Predictions of a model fitted to DFT for materials that may not exist:

According to ML-r²SCAN+rVV10, copper gallium sulfide (103) covered by aluminum arsenide (110) (remark: this method failed a lab check) has a work of separation of 1.38 J m⁻².
At the ML-r2SCAN meta-GGA level, zinc in nickel at 450 K shows a free energy of grain boundary segregation of -0.18 eV.